Surrogate-model predictions (not first-principles results):

V5Si4 (Pnma), (010) surface plane; ML-DFT (r2SCAN); vacuum work function: 4.90 eV